According to ML-r²SCAN, CoGa on a Ge(110) substrate has a γ_int of 0.84 J m-2.
According to ML-r²SCAN, Pd3B on a c-BN(001) substrate has a γ_int of 4.29 J m-2.